ML-r2SCAN+rVV10 predicts that Ni(111) on MgO(001) (remark: this method failed a lab check) has a work of separation W_sep of 0.98 J/m^2. ML-r2SCAN+rVV10 predicts that Sb(0001) on TiSi2(010) (C49 structure) (remark: this method failed a lab check) has a work of separation W_sep of 0.93 J/m^2. ML-r2SCAN+rVV10 gives AgMg(110) on HfGeO4(001) (remark: this method failed a lab check) a work of separation W_sep of 1.23 J/m^2. ML-r2SCAN+rVV10 predicts that Ni(001) on NiSi(011) (remark: this method failed a lab check) has a work of separation W_sep of 4.10 J/m^2. ML-r2SCAN+rVV10 gives Ni(111) on WO2(100) (remark: this method failed a lab check) a work of separation W_sep of 2.14 J/m^2. ML-r2SCAN+rVV10 predicts that Pt3Sn(111) on W2C(101) (remark: this method failed a lab check) has a work of separation W_sep of 3.70 J/m^2. ML-r2SCAN+rVV10 predicts that Ta(110) on MoO2(010) (remark: this method failed a lab check) has a work of separation W_sep of 3.75 J/m^2. ML-r2SCAN+rVV10 gives Cu3Au(111) on NbC(001) (remark: this method failed a lab check) a work of separation W_sep of 2.16 J/m^2. ML-r2SCAN+rVV10 predicts that Pt(001) on LiYF4(112) (scheelite structure) (remark: this method failed a lab check) has a work of separation W_sep of 0.52 J/m^2. ML-r2SCAN+rVV10 gives Ti(0001) on Ta2O5(100) (remark: this method failed a lab check) a work of separation W_sep of 3.49 J/m^2. ML-r2SCAN+rVV10 predicts that Ag(001) on LaPO4(001) (remark: this method failed a lab check) has a work of separation W_sep of 0.60 J/m^2. ML-r2SCAN+rVV10 gives Zn(0001) on rutile-type GeO2(100) (remark: this method failed a lab check) a work of separation W_sep of 0.44 J/m^2. ML-r2SCAN+rVV10 predicts that Ir(111) on ZrN(001) (rock salt structure) (remark: this method failed a lab check) has a work of separation W_sep of 3.91 J/m^2. ML-r2SCAN+rVV10 predicts that Pt(111) on CaTiO3(001) (remark: this method failed a lab check) has a work of separation W_sep of 1.09 J/m^2. ML-r2SCAN+rVV10 gives Pd(001) on Si-terminated V3Si(111) (remark: this method failed a lab check) a work of separation W_sep of 4.65 J/m^2. ML-r2SCAN+rVV10 gives AgMg(110) on LiF(001) (remark: this method failed a lab check) a work of separation W_sep of 0.29 J/m^2. ML-r2SCAN+rVV10 gives Pt3Sn(111) on Hf-ended SrHfO3(010) (orthorhombic perovskite structure) (remark: this method failed a lab check) a work of separation W_sep of 1.25 J/m^2. ML-r2SCAN+rVV10 predicts that Pb(111) on V2C(111) (ζ-Fe2N structure) (remark: this method failed a lab check) has a work of separation W_sep of 2.02 J/m^2. ML-r2SCAN+rVV10 predicts that NiAl(110) on PbF2(110) (remark: this method failed a lab check) has a work of separation W_sep of 0.74 J/m^2. ML-r2SCAN+rVV10 gives Pt(001) on B-ended TiB2(0001) (aluminium diboride structure) (remark: this method failed a lab check) a work of separation W_sep of 4.88 J/m^2. ML-r2SCAN+rVV10 predicts that Ni(001) on LaB6(111) (calcium hexaboride structure) (remark: this method failed a lab check) has a work of separation W_sep of 3.13 J/m^2. ML-r2SCAN+rVV10 predicts that CoAl(110) on ScN(001) (remark: this method failed a lab check) has a work of separation W_sep of 1.58 J/m^2. ML-r2SCAN+rVV10 gives Li(110) on rock salt-type TaN(110) (remark: this method failed a lab check) a work of separation W_sep of 2.64 J/m^2. ML-r2SCAN+rVV10 predicts that TiN(001) on Al-terminated LiAlO2(101) (remark: this method failed a lab check) has a work of separation W_sep of 1.81 J/m^2. ML-r2SCAN+rVV10 predicts that CuZn(110) on Ca-terminated CaTiO3(010) (remark: this method failed a lab check) has a work of separation W_sep of 0.89 J/m^2. ML-r2SCAN+rVV10 gives Pd(001) on NbB(010) (remark: this method failed a lab check) a work of separation W_sep of 4.94 J/m^2. ML-r2SCAN+rVV10 gives Ag(111) on S-ended Ti2SC(0001) (211 MAX structure) (remark: this method failed a lab check) a work of separation W_sep of 1.49 J/m^2. ML-r2SCAN+rVV10 predicts that Ni(001) on MoB2(10−14) (remark: this method failed a lab check) has a work of separation W_sep of 4.30 J/m^2. ML-r2SCAN+rVV10 predicts that Ti(0001) on NbN(110) (remark: this method failed a lab check) has a work of separation W_sep of 4.89 J/m^2. ML-r2SCAN+rVV10 gives Re(0001) on ZnO(11−20) (wurtzite structure) (remark: this method failed a lab check) a work of separation W_sep of 1.87 J/m^2. ML-r2SCAN+rVV10 gives CuAu(101) on B-terminated W2B(001) (remark: this method failed a lab check) a work of separation W_sep of 2.93 J/m^2. ML-r2SCAN+rVV10 gives Ru(0001) on Ti-terminated Ti2AlC(0001) (remark: this method failed a lab check) a work of separation W_sep of 5.87 J/m^2.